Rough figures, taken from calculations and perturbed at random

According to approximate HSE06, a complex of a vacancy left by a missing Si atom and substitutional P on the Si site at nearest-neighbour separation in zircon-type ZrSiO4 (remark: P_Si–v_Si can rearrange into a lower defect; the host may rearrange around v_Si(-1); v_Si can rearrange into a lower defect) has a fixed-charge binding energy for P_Si(+1) + v_Si(-1) → P_Si–v_Si(0) of 0.58 eV.
At the approximate HSE06 level, substitutional In on the Hf sublattice next to an O vacancy in monoclinic HfO2 shows a pair binding energy (In_Hf(-1) + v_O(0) → In_Hf–v_O(-1)) of 1.3 eV.